Estimated by a model fitted to DFT

Q: What does ML-hybrid DFT (HSE06) give for Lu on Si's site next to Zr on Si's site in β-Si3N4 [P63/m] (remark: shallow levels aren't counted)?
A: The transition level ε(−/2−) measured from the VBM is 4.81 eV.

Task: estimate the ML-predicted DFT (r2SCAN) result for the Ni–vacancy pair moving on the Al sublattice in corundum aluminum oxide [R3̄c] (q=-4).
Answer: migration barrier 2.4 eV

Task: estimate the ML-estimated DFT (r2SCAN) result for K migration by the vacancy mechanism in Co [P63/mmc] (hcp, on Co's site, paired with a vacancy of Co).
Answer: migration barrier 1.54 eV

Task: estimate the ML-estimated hybrid DFT (HSE06) result for the As–Mn complex (As_{N}–Mnᵢ) in wurtzite aluminum nitride [P6₃mc] (remark: shallow levels aren't counted).
Answer: acceptor ionization energy (0/−) 5.43 eV

Task: estimate the ML-estimated hybrid DFT (HSE06) result for the Si–C complex (Si_{In}–Cᵢ) in CuAu-type InGaAs₂ (modeled as an ordered alloy).
Answer: complex binding energy (positive if bound) for (Si_{In}–Cᵢ)• formed from Si_{In}• + Cᵢ× 0.67 eV

Task: estimate the ML-hybrid DFT (HSE06) result for Se on Si's site next to vanadium (V, which isn't a vacancy) on Si's site in zinc-blende SiGe [F-43m] (an ordered alloy).
Answer: complex binding energy (positive if bound) for (Se_{Si}–vanadium_{Si})′ formed from Se_{Si}× + vanadium_{Si}′ 0.28 eV

Task: estimate the ML-estimated hybrid DFT (HSE06) result for the Al–Co complex (Al_{Mg}–Coᵢ) in magnesia (MgO) [Fm3̄m].
Answer: complex binding energy (positive if bound) for (Al_{Mg}–Coᵢ)•••• formed from Al_{Mg}• + Coᵢ••• -1.04 eV

Task: estimate the ML-predicted hybrid DFT (HSE06) result for the Se–vacancy pair moving on the O sublattice in garnet Y₃Al₅O₁₂ [Ia3̄d] (q=+2).
Answer: migration barrier 2.13 eV

Task: estimate the estimated hybrid DFT (HSE06) result for O on S's site next to Ti on Zn's site in zinc-blende ZnS [F-43m].
Answer: complex binding energy (positive if bound) for (O_{S}–Ti_{Zn})× formed from O_{S}× + Ti_{Zn}× 0.44 eV

Q: What does surrogate hybrid DFT (HSE06) give for Ti on Hf's site next to interstitial Cu in monoclinic HfO2 [P21/c] (remark: shallow levels aren't counted)?
A: The transition level ε(+/0) measured from the VBM is 3.34 eV.

Q: What does surrogate hybrid DFT (HSE06) give for the C–F complex (CN–FN) in alpha-gallium(III) nitride?
A: The complex binding energy (positive if bound) for (C_{N}–F_{N})′ formed from C_{N}′ + F_{N}× is 0.42 eV.

Q: What does ML-hybrid DFT (HSE06) give for the Ta–Y complex (TaGe–YGe) in α-quartz germania?
A: The complex binding energy (positive if bound) for (Ta_{Ge}–Y_{Ge})•• formed from Ta_{Ge}• + Y_{Ge}• is 0.16 eV.

Q: What does ML-predicted hybrid DFT (HSE06) give for the As–vacancy pair moving on the O sublattice in tetragonal zirconium dioxide [P4₂/nmc] (q=-1)?
A: The migration barrier is 3.14 eV.

Q: What does ML-estimated hybrid DFT (HSE06) give for the B–Si complex (BLa–SiO) in A-lanthana?
A: The complex binding energy (positive if bound) for (B_{La}–Si_{O})•• formed from B_{La}× + Si_{O}•• is 2.72 eV.

Task: estimate the ML-predicted hybrid DFT (HSE06) result for the Sn–vacancy complex (SnSi–VO) in α-quartz silicon dioxide [P3₂21] (remark: shallow levels aren't counted).
Answer: transition level ε(−/2−) measured from the VBM 7.49 eV

Task: estimate the surrogate hybrid DFT (HSE06) result for interstitial Nb (Nbᵢ) diffusion in zinc-blende gallium antimonide [F4̄3m] (q=+1).
Answer: migration barrier 1.3 eV

Task: estimate the surrogate hybrid DFT (HSE06) result for the F–Ga complex (FO–GaO) in zircon (ZrSiO₄).
Answer: complex binding energy (positive if bound) for (F_{O}–Ga_{O})′′ formed from F_{O}′ + Ga_{O}′ 1.23 eV

Q: What does estimated hybrid DFT (HSE06) give for the As–Re complex (AsAl–ReAl) in rhombohedral perovskite LAO?
A: The complex binding energy (positive if bound) for Fermi level at the conduction band minimum is 0.21 eV.

Task: estimate the ML-hybrid DFT (HSE06) result for the Al–Zn complex (AlSi–ZnSi) in diamond cubic silicon [Fd3̄m] (remark: shallow levels aren't counted).
Answer: acceptor ionization energy (0/−) 0.28 eV

Q: What does surrogate hybrid DFT (HSE06) give for the N–P complex (NS–PS) in 2H-tungsten disulphide [P6₃/mmc]?
A: The complex binding energy (positive if bound) for (N_{S}–P_{S})′ formed from N_{S}× + P_{S}′ is 0.12 eV.

Q: What does ML-hybrid DFT (HSE06) give for the In–Ni complex (In_{B}–Niᵢ) in cubic boron nitride?
A: The complex binding energy (positive if bound) for (In_{B}–Niᵢ)′ formed from In_{B}× + Niᵢ′ is 0.87 eV.

Q: What does ML-hybrid DFT (HSE06) give for As on Ga's site next to interstitial C in beta-Ga2O3 [C2/m] (remark: shallow levels aren't counted)?
A: The transition level ε(4+/3+) measured from the VBM is 1.79 eV.

Q: What does ML-predicted hybrid DFT (HSE06) give for the Bi–Ti complex (BiSi–TiC) in 4H-silicon carbide [P6₃mc] (remark: shallow levels aren't counted)?
A: The transition level ε(+/0) measured from the VBM is 2.35 eV.

Task: estimate the surrogate DFT (r2SCAN) result for Fe migration by the interstitial mechanism in ZnSe [F-43m] (zinc-blende, charge +3).
Answer: migration barrier 0.78 eV